Estimates, from a fitted model

For each compound: ML-estimated volume per atom [Å³]; ML-estimated thermal conductivity [W/mK]; ML-estimated rigidity [GPa]
Ag3AlS3 20 0.326 13
SrCa0.03Cd0.97SbF 23 1.44 21
InSnBr4 33 0.497 6.9
Eu3Al12Ir4 [P63/mmc] 17.7 7.5 64
HoSnI7 43 0.52 6.4
LaAs2H2CO6 13.1 1.70 20
Rb3Os2O6 15.8 2.37 41
Rb2In2BH3O7 13.0 1.46 22
Sm2B5F21 13.1 2.49 17
RbFe9O14 11.4 6.1 60
NaPrS2O8 12.8 1.89 29
potassium tetraiodozincate [No. 62] 41 0.58 5.3
CsMo3I3O4 24 2.11 17
La4YbAg9O12 15.9 1.19 30
Te4H6ClO6Tb 15.2 1.03 14
Li2TiAs2O8 12.0 2.51 41